* NiAl (110) on quartz-type GeO2 (0001): ML-r2SCAN+rVV10 (remark: this method failed a lab check) W_sep 0.36 J/m2
* Pd (111) on VB (101): ML-r2SCAN+rVV10 (remark: this method failed a lab check) W_sep 4.32 J/m2
* Ni (001) on SnO2 (110): ML-r2SCAN+rVV10 (remark: this method failed a lab check) W_sep 2.15 J/m2
* Au (001) on Mg-terminated KMgF3 (001): ML-r2SCAN+rVV10 (remark: this method failed a lab check) W_sep 0.50 J/m2
* Ag (111) on β-gallia-type Ga2O3 (100): ML-r2SCAN+rVV10 (remark: this method failed a lab check) W_sep 0.67 J/m2
* In (101) on MgF2 (110): ML-r2SCAN+rVV10 (remark: this method failed a lab check) W_sep 0.37 J/m2
* Cr(110) on TaC(110) (rock salt structure): ML-r2SCAN+rVV10 (remark: this method failed a lab check) W_sep 4.69 J/m2
* Ir (111) on corundum-type In2O3 (01−12): ML-r2SCAN+rVV10 (remark: this method failed a lab check) W_sep 2.00 J/m2
* Cu3Au(111) on PbWO4(101) (scheelite structure): ML-r2SCAN+rVV10 (remark: this method failed a lab check) W_sep 0.58 J/m2
* Al (001) on Mo2B (101): ML-r2SCAN+rVV10 (remark: this method failed a lab check) W_sep 3.95 J/m2
* W (110) on KBr (110): ML-r2SCAN+rVV10 (remark: this method failed a lab check) W_sep 0.56 J/m2
* Au (111) on Mg-terminated KMgF3 (001): ML-r2SCAN+rVV10 (remark: this method failed a lab check) W_sep 0.48 J/m2
* Os (0001) on CoSi2 (111): ML-r2SCAN+rVV10 (remark: this method failed a lab check) W_sep 4.35 J/m2
* La(111) on KMgF3(110) (cubic perovskite structure): ML-r2SCAN+rVV10 (remark: this method failed a lab check) W_sep 0.81 J/m2
* Y(0001) on YVO4(100) (zircon structure): ML-r2SCAN+rVV10 (remark: this method failed a lab check) W_sep 2.18 J/m2